All results below come from a machine-learned surrogate that estimates what the named method would give; none is a calculation or measurement. Some random noise has been added.

For the Na_Ge-Nbᵢ associate in germanium, surrogate HSE06 gives the binding energy of the complex (neutral defects, > 0 is attractive) as 2.99 eV.
Evaluating the segregation energy (best interface site versus semiconductor bulk, negative values favour pile-up) for Gd3Si5 (AlB2 type with ordered vacancies) on Si(110) with a single Cu interstitial at the interface (remark: an idealized interface) with surrogate r2SCAN gives -2.0 eV.
The binding energy of the added interstitial for an interstitial F atom bound to a single Sn4V defect in Si (remark: all defects neutral), according to surrogate HSE06, is about 1.4 eV.
The entry for diamond-cubic germanium (Fd-3m, no. 227) containing an extra O atom between lattice sites attached to the Mg3V complex (remark: all defects neutral) records the surrogate HSE06 interstitial-to-cluster binding energy as about 4.2 eV.
Surrogate HSE06 binding energy for neutral defects (energy released on pairing) for interstitial Co next to interstitial vanadium in ZrSiO4 (I41/amd): 1.1 eV.
[surrogate HSE06] The pair binding energy (positive if bound) for neutral defects for Mo_{Ce}-Sr_{Ce} in fluorite CeO2 is 0.8 eV.
With the surrogate HSE06 functional, the binding energy for a defect pair in monolayer MoS2 with one S atom adsorbed on the sheet next to one F atom in place of a host S atom (remark: all defects neutral) works out to 1.8 eV.
The surrogate r2SCAN data give the segregation energy (negative when the best interface site is more stable than a site inside the semiconductor) for the N_i defect at the interface of CoSi2 (fluorite type) on Si(111) (remark: an idealized interface) as -1.67 eV.
Question: For Bi on S's site next to Br on S's site in 2H-WS2 (P63/mmc), what is the E_bind for neutral defects (positive means attraction) in surrogate HSE06? Answer: 0.9 eV.
The surrogate HSE06 number for the binding energy (positive if they attract) (between neutral defects) of the scandium-lanthanum pair (Sc_i–La_Zr) in ordered Hf0.5Zr0.5O2 (Pc, an ordered alloy) is 4.7 eV.
Our surrogate HSE06 estimate of the binding energy (positive if they attract) (between neutral defects) for a Li_i-Nb_i pair in α-quartz GeO2 (P3121, no. 152) is 1.49 eV.
Using surrogate HSE06, we find that the complex binding energy (positive means attraction) for neutral defects for a pair made of substitutional arsenic on the nitrogen site and substitutional tungsten on the boron site in h-BN is about 1.8 eV.
Note on a pair of adjacent defects in monolayer MoTe2 comprising substitutional In on the Te site and Al on the Te sublattice: binding energy (cost of moving the two defects far apart, all species neutral) with surrogate HSE06 is 0.8 eV.
For a system consisting of the In_Si–Cd_Si complex in Si-I, the surrogate HSE06 binding energy of the complex (> 0 is attractive) for neutral defects is 0.5 eV.
